Surrogate-model predictions

compound	symmetry	system	functional	remark	result
wurtzite GaN	-	F interstitial adjacent to interstitial Na	ML-estimated HSE06	shallow levels aren't counted	energy of the +2/+1 transition above the valence band top 0.29 eV
C	Fd-3m	Li on C moving with a neighbouring V_C carrying total charge +1, diamond-cubic	ML-estimated HSE06	-	kinetic barrier to long-range diffusion 6.69 eV
GaP	#216	diffusion of interstitial vanadium, zinc-blende, singly positive	surrogate r²SCAN	-	migration barrier 0.99 eV
cuprite Cu2O	-	complex of a vacant copper site and a F_i interstitial	ML-HSE06	-	binding energy (positive if they attract) (between neutral defects) 1.94 eV
rutile TiO2	-	Ge on Ti's site next to N on O's site	ML-estimated HSE06	-	energy gain upon Ge_Ti(0) + N_O(+5) → Ge_Ti–N_O(+5) 0.36 eV
Co	-	Si_Co + V_Co complex, hcp	ML-r2SCAN	-	migration barrier 0.8 eV
c-In2O3	-	C on In's site next to Mo on In's site	surrogate HSE06	-	equilibrium binding energy at the host's own trapped hole's level -0.1 eV
Hf0.5Zr0.5O2 in hafnia's polar orthorhombic form, with Hf and Zr in alternate (001) planes	-	Ta in place of one Hf atom paired with Te on the O site	ML-HSE06	-	binding energy with the Fermi level at mid-gap 0.5 eV
monoclinic ZrO2	-	complex of the Y_Zr substitutional defect and Ba on the Zr sublattice at nearest-neighbour separation	ML-predicted HSE06	-	stabilization energy of the pair in Ba_Zr(-2) + Y_Zr(-1) → Ba_Zr–Y_Zr(-3) -0.25 eV
BN	F-43m	complex of a single Li atom replacing B and a vacancy left by a missing B atom at nearest-neighbour separation	ML-estimated HSE06	shallow levels aren't counted	transition level above valence band (-3/-4) 3.76 eV
wurtzite AlN	-	first-neighbour pair formed by N at an interstitial site and substitutional Nb on the Al site	ML-estimated HSE06	shallow levels aren't counted	ε(+2/+1) referenced to the valence band edge 0.91 eV
α-quartz SiO2	-	H_i defect and one Fe atom in place of a host Si atom side by side	surrogate HSE06	-	defect-pair binding energy for Fe_Si(-1) + H_i(-1) → Fe_Si–H_i(-2) -0.78 eV
2H-MoS2	P63/mmc	complex of one Fe atom in an interstitial position and C on the S sublattice at nearest-neighbour separation	ML-predicted HSE06	-	E_B (neutral) 2.56 eV
GeO2	P3121	C hopping via vacancies, α-quartz, on O's site, paired with a vacancy of O, charge +2	surrogate HSE06	-	migration energy 2.67 eV
monoclinic HfO2	-	F on O's site next to interstitial Cu	ML-predicted HSE06	-	binding energy (positive if they attract) (between neutral defects) 1.45 eV
MgO	Fm-3m	Pt interstitial in charge state +1, rock-salt	estimated r2SCAN	-	migration barrier 0.69 eV